Note: every value here is a machine-learned estimate of the named method's result; none was calculated or measured. Some random noise has been added.

For a film of Al (001) on VN (001) with an amount of Al equivalent to 0.60 ML at the interface (remark: not checked against measurements), the relaxed separation work (lower of the values for leaving the impurity on the film or on the substrate) at the ML-predicted r²SCAN level of theory is 1.08 J m-2.
Note that the ML-predicted r2SCAN+rVV10 relaxed work of separation (cost per unit area of detaching the film, with the impurity on the more favourable face) for Al₃Sc (111) on ZrC (001) with Cl at 0.40 monolayer coverage trapped beneath the film (remark: this method has passed no lab check, and failed one on pairs that react) is 0.6 J m-2.
With ML-predicted r²SCAN, the work of separation (relaxed, with the impurity staying on whichever surface gives the lower energy) for Ir (111) bonded to Sr₂TiO₄ (001) with Al at a coverage of 0.62 ML in between (remark: not checked against measurements) is 1.1 J m-2.
Within the ML-predicted r²SCAN approximation, the relaxed work of separation for the interface between Pb (111) and B-terminated TaB₂ (0001) containing B at a coverage of 1.43 ML (remark: not checked against measurements) takes the value 0.86 J m-2.
With exchange and correlation described by ML-predicted r²SCAN, the relaxed work of separation (impurity left on the energetically preferred surface) for Pd₂Si (112̄1) covered first with 3/4 ML of C and then with Au (001) (remark: not checked against measurements) is 0.7 J m-2.
We report the ML-predicted r2SCAN+rVV10 relaxed work of adhesion for the interface between Ca (001) and WC-terminated W₂C (110) containing 1.3e15 C atoms per square centimetre (remark: this method has passed no lab check, and failed one on pairs that react) as about 2.0 J m-2.
Q: What is the ML-predicted r2SCAN+rVV10 film-substrate work of separation (including relaxation, with the impurity remaining on the surface where it is more stable) for the CuZn (110)/GaN (101̄0) stack with an amount of B equivalent to 0.38 ML between the layers (remark: this method failed its lab check)? A: about 2.32 J m-2.
Estimated impurity-modified work of separation for the CuPd (110)/La₂SiO₅ (1̄01) boundary decorated with 2.8e14 atoms/cm² of Mn (remark: not checked against measurements) (ML-predicted r²SCAN): 0.8 J m-2.
With ML-predicted r2SCAN+rVV10, the relaxed work of separation (cost per unit area of detaching the film, with the impurity on the more favourable face) for the Ru (0001)-on-MoO₂ (010) interface carrying 9.9 atoms/nm² of F (remark: this method has passed no lab check, and failed one on pairs that react) is 1.69 J m-2.
